| formula | space group | theory | Drude plasma energy ħΩ_p [eV] |
|---|---|---|---|
| PdRh2P | Ima2 | ML-r2SCAN meta-GGA | 3.20 |
| Mg2Ga5 | Pmmn | ML-r2SCAN meta-GGA | 5.79 |
| Ag3In | Pmmn | ML-r2SCAN meta-GGA | 7.96 |
| IrN2O7 | P1 | ML-r²SCAN+U | 0.70 |
| Ca3Ta7Si2C3 | P2/m | ML-r2SCAN meta-GGA | 2.68 |
| BaAg3Ga | P21/c | ML-r2SCAN meta-GGA | 2.81 |
| Hf5In2Cu | I4/mcm | ML-r2SCAN meta-GGA | 2.46 |
| Ba6La4Y8P9O6 | P1 | ML-r²SCAN+rVV10 | 1.48 |